Approximate values from a learned model (not first-principles results).

Ac3YbAl2Ag2S10 (P1) was studied in ML-r2SCAN+rVV10 and r2SCAN, where its maximum longitudinal piezoelectric coefficient d33* equals 14.1 pC/N.
Within ML-r2SCAN, cubic Mg2AsN3 (F-43m, #216) is found to have a maximum longitudinal piezoelectric coefficient d33* of 5.4 pC/N.
Within ML-r2SCAN, monoclinic ZnCW3O12 (Pc, #7) is found to have a maximum longitudinal piezoelectric coefficient d33* of 15.6 pC/N.
monoclinic Ag6In2Al3ScSe6S6 (P21, #4) was studied in ML-r2SCAN, where its maximum longitudinal piezoelectric coefficient d33* equals 8.6 pC/N.
tetragonal YGaAg2Te4 (I-4, #82) was studied in ML-r2SCAN+rVV10 and r2SCAN, where its maximum longitudinal piezoelectric coefficient d33* equals 5.7 pC/N.
triclinic Na5MgO10 (P1, #1) was studied in ML-r2SCAN+U and HSE06, where its maximum longitudinal piezoelectric coefficient d33* equals 4.2 pC/N.
Within ML-r2SCAN+rVV10 and r2SCAN, triclinic AlInZnTeS3 (P1, #1) is found to have a maximum longitudinal piezoelectric coefficient d33* of 4.9 pC/N.
triclinic SnTiO4 (P1, #1) was studied in ML-r2SCAN, where its maximum longitudinal piezoelectric coefficient d33* equals 5.3 pC/N.
Within ML-r2SCAN, monoclinic BiWO6 (Cc, #9) is found to have a maximum longitudinal piezoelectric coefficient d33* of 31.0 pC/N.
Within ML-r2SCAN+rVV10 and r2SCAN, K3LiMgP14 (P1) is found to have a maximum longitudinal piezoelectric coefficient d33* of 11.5 pC/N.
Within ML-r2SCAN, Pr5BeSi5HgN13 (Pca21) is found to have a maximum longitudinal piezoelectric coefficient d33* of 4.9 pC/N.
Within ML-r2SCAN+rVV10 and r2SCAN, SrSmYSe2S2 (Imm2) is found to have a maximum longitudinal piezoelectric coefficient d33* of 2.1 pC/N.